Machine-learning estimates, not calculations

[ML-r2SCAN+rVV10] Na3OCl(100) on a ZrCoBi(100) substrate: W_sep = 1.54 J/m²
[ML-r2SCAN+rVV10] TaSi2(10-10) on a TiSe(10-10) substrate: W_sep = 1.77 J/m²
[ML-r2SCAN+rVV10] SrMg(110) on an Ag(110) substrate: W_sep = 1.88 J/m²
[ML-r2SCAN+rVV10] YSb(100) on a RuO2(101) substrate: W_sep = 2.06 J/m²
[ML-r2SCAN+rVV10] PdGa(111) on a BaSiF6(11-20) substrate (remark: this method failed a lab check: work of separation): W_sep = 0.32 J/m²
[ML-r2SCAN+rVV10] cubic ZrO2(111) on a K3Bi(0001) substrate: W_sep = 0.52 J/m²
[ML-r2SCAN+rVV10] LiF(110) (rock salt type) with a CuPd(110) overlayer (remark: this method failed a lab check: a work of adhesion's change between two substrates): W_sep = 0.67 J/m²
[ML-r2SCAN+rVV10] SnO2-terminated BaSnO3(001) (cubic perovskite type) with a TiAl(101) overlayer (remark: this method failed a lab check: a work of adhesion's change between two substrates): W_sep = 3.13 J/m²